Predictions of a model fitted to DFT (not calculations)

[ML-HSE06] MgTa2N4 (P63mc): estimated band gap = 1.90 eV
[ML-HSE06] Ag₂KS₄Sb (I4̄2m, #121): estimated band gap = 1.29 eV
[ML-HSE06] K₂O₉RbV₃ (Pnma, #62): estimated band gap = 4.55 eV
[ML-HSE06] C₁₇H₁₃F₂NB₄ (P1̄, #2): estimated band gap = 2.97 eV